LaGeI bilayer / ML-r2SCAN+rVV10 (remark: this method failed a lab check) / separation work 0.230 J m⁻²
bilayer CrSiTe / ML-r2SCAN+rVV10 (remark: this method failed a lab check) / separation work 0.371 J m⁻²